Approximate values from a learned model (not simulated directly).

When monolayer Bi2Te3 on Y(0001) is calculated with ML-r2SCAN+rVV10 with HSE06 band edges (remark: this method failed a lab check), the electron barrier is -0.68 eV. When monolayer Bi2Se3 on Cu(110) is calculated with ML-r2SCAN+rVV10 with HSE06 band edges (remark: this method failed a lab check), the electron barrier is -0.81 eV. We ran ML-r2SCAN+rVV10 with HSE06 band edges on a Pt(100) contact to 1L SnS2 (remark: this method failed a lab check) and found that its electron barrier is 0.40 eV. When an Ir(100) contact to 1L SnSe2 is calculated with ML-r2SCAN+rVV10 with HSE06 band edges (remark: this method failed a lab check), the electron barrier is 0.27 eV. We ran ML-r2SCAN+rVV10 with HSE06 band edges on a Sb(0001) contact to 1L SnO (remark: this method failed a lab check) and found that its electron barrier is 1.86 eV. We ran ML-r2SCAN+rVV10 with HSE06 band edges on a RhTe2 contact to 1L GeSe (remark: this method failed a lab check) and found that its electron barrier is 1.54 eV. We ran ML-r2SCAN+rVV10 with HSE06 band edges on a CuZn(110) contact to 1L MoSi2N4 (remark: this method failed a lab check) and found that its electron barrier is 0.86 eV. When monolayer WSSe (Se side down) on TiTe2 is calculated with ML-r2SCAN+rVV10 with HSE06 band edges (remark: this method failed a lab check), the electron barrier is 1.63 eV. When a CoSi2(111) contact to 1L GaTe is calculated with ML-r2SCAN+rVV10 with HSE06 band edges (remark: this method failed a lab check), the electron barrier is 1.27 eV. We ran ML-r2SCAN+rVV10 with HSE06 band edges on a Sn(100) contact to 1L TiS3 (remark: this method failed a lab check) and found that its electron barrier is 0.23 eV. When monolayer α-In2Se3 (octahedral In down) on Ru(11-20) is calculated with ML-r2SCAN+rVV10 with HSE06 band edges (remark: this method failed a lab check), the electron barrier is -0.05 eV. When a graphite contact to 1L BiOCl is calculated with ML-r2SCAN+rVV10 with HSE06 band edges (remark: this method failed a lab check), the electron barrier is -0.01 eV.